Neural-network predictions for known or invented materials.

Q: What does ML-r2SCAN+rVV10 give for InGa7Si2Sb4Te2 (P21)?
A: The m_h* is 0.35 m_0.